Properties predicted by machine learning for possibly hypothetical materials

| Crystal | Space group | Case | Theory | Remark | Result |
|---|---|---|---|---|---|
| two-layer TiSTe3 slab | - | - | ML-r²SCAN+rVV10 | this method failed a lab check | interlayer separation energy 0.326 J/m2 |
| Ru host with Au solute at T = 550 K | - | - | ML-r2SCAN | - | Gibbs free energy of grain boundary segregation -0.71 eV |
| C21Si79 glass (density 2.505 g/cm³) | - | - | ML-r²SCAN+rVV10 | a learned potential made the glass | formation energy per atom 0.26 eV/atom |
| orthorhombic Sr3ZnAg4 | Pmmn | - | ML-r2SCAN | - | estimated VBM–CBM gap 0.00 eV |
| monoclinic ZnMoO4(001) surface | P21/c | - | ML-r2SCAN | - | surface energy per unit area 0.33 J/m2 |
| cubic NbFe4Al(110) surface | F-43m | - | ML-r2SCAN | - | surface energy per unit area 2.47 J/m2 |
| bilayer WS2 | - | - | ML-r²SCAN+rVV10 | this method failed a lab check | interlayer separation energy 0.344 J/m2 |
| orthorhombic Sr2In2O5 | Ima2 | - | ML-r2SCAN | - | effective mass of holes 0.72 mₑ |
| triclinic Ca4P6O19 | P-1 | substitutional magnesium on the calcium site, at the allowed chemical potentials that minimize its formation energy | ML-r²SCAN with HSE06 band edges | further charges may be stable | ΔH_f (E_F = E_VBM + E_g/2) 0.51 eV |
| Cmcm SnSe(111) on I-42d AgAlSe2(101) | - | - | ML-r²SCAN+rVV10 | this method failed a lab check | work of interfacial separation 0.54 J/m2 |
| In0.6875Al0.3125As/In0.4375Ga0.5625As0.5625P0.4375 on InP(001) | - | - | ML-HSE06 + spin-orbit coupling | this method failed a lab check | valence band offset of the first layer with respect to the second layer -0.03 eV |
| Ba6Zn6ZrS14 | I4/mcm | (112) surface | ML-r²SCAN+rVV10 | - | surface energy per unit area 0.71 J/m2 |
| tetragonal KMgP | P4/nmm | - | ML-HSE06 | - | electronic dielectric constant 5.35 |
| hexagonal YAu2(0001) surface | P6/mmm | - | ML-r²SCAN+rVV10 | - | surface energy per unit area 1.36 J/m2 |
| Ra5Si8O21 | C2/c | Ra migration by the vacancy mechanism, charge: 2, path: the easiest | ML-HSE06 on a learned potential's paths | - | migration barrier 1.30 eV |
| rhombohedral Mg2Cr3VO8 | R-3m | - | ML-r²SCAN+U | - | modulus of rigidity 73 GPa |
| Si0.65P0.35O0.17N1.34 glass | - | - | ML-r²SCAN with HSE06's shift | a learned potential made the glass; this method failed a lab check | estimated Tauc optical gap 4.58 eV |
| monoclinic Lu2GaRhO6 | P21/c | - | ML-HSE06 | - | static dielectric constant κ 16.3 |
| monoclinic Ag2TaSbO6 | P21/c | - | ML-r²SCAN+rVV10 | - | effective mass of holes 4.4 mₑ |
| interface of In0.125Ga0.875As0.1875Sb0.8125 with Al0.125Ga0.875Sb, (001) orientation, at the in-plane lattice constant of GaSb | - | - | ML-HSE06 + spin-orbit coupling | this method failed a lab check | valence band offset of the first layer with respect to the second layer 0.01 eV |
| amorphous In66Mg30Sn4 oxide | - | - | ML-r2SCAN | a learned potential made the glass | static relative permittivity 14.5 |
| monoclinic GeBiO2 | C2 | - | ML-r2SCAN | - | estimated VBM–CBM gap 0.00 eV |
| rhombohedral Tl3Bi3PuS8(21-31) surface | R-3m | from the bulk band edges | ML-HSE06 | - | ionization energy 5.07 eV |
| orthorhombic La2SeSCl2 | Pnma | - | ML-r2SCAN | - | electronic part of the relative permittivity at the r²SCAN level 5.64 |